Learned estimates of DFT results for known or invented materials:

We ran ML-r2SCAN on Ti2VS (P4/mmm) and found that its reflectivity (450 nm) is 52.5 %. We ran ML-r2SCAN on the Ca-Ga compound CaGa4 (I4/mmm) and found that its reflectivity (450 nm) is 63.5 %. When La2ZrTi2Rh3Au6 (I4mm) is calculated with ML-r2SCAN, the reflectivity (450 nm) is 50.6 %. We ran ML-r2SCAN on Ba3Rh3In (Cmcm) and found that its reflectivity (450 nm) is 49.5 %. When the barium platinum oxide BaPt2O4 (Amm2) is calculated with ML-r2SCAN, the reflectivity (450 nm) is 14.9 %. We ran ML-r2SCAN on BaCaLa2Sn4 (R-3m) and found that its reflectivity (450 nm) is 50.2 %. When La4SbPS2 (P6mm) is calculated with ML-r2SCAN+rVV10, the reflectivity (450 nm) is 29.5 %. We ran ML-r2SCAN on V3Ru4Mn (Pmmm) and found that its reflectivity (450 nm) is 63.4 %. We ran ML-r2SCAN on the Nb-Cu-Al compound NbCuAl2 (Cmcm) and found that its reflectivity (450 nm) is 47.3 %. We ran ML-r2SCAN on LaPt2Au10 (Fmmm) and found that its reflectivity (450 nm) is 51.2 %. When CaMg2AgGe (I4mm) is calculated with ML-r2SCAN, the reflectivity (450 nm) is 57.1 %. When the Rb-Na-Sc compound RbNa2Sc17 (Fd-3m) is calculated with ML-r2SCAN, the reflectivity (450 nm) is 49.2 %.